ML estimates for possibly hypothetical materials (not calculations).

crystal	method	remark	⟨CN⟩
amorphous C63N16Si21 at 3.079 g/cm³	ML-r²SCAN+rVV10	a learned potential made the glass; the potential biases the coordination	3.5